Cu-Mn compound Cu5Mn2 (R-3m)
functional: ML-DFT-r2SCAN
remark: probably metallic, and in good metals electrons carry most of the heat
κ_min: 1.01 W m⁻¹ K⁻¹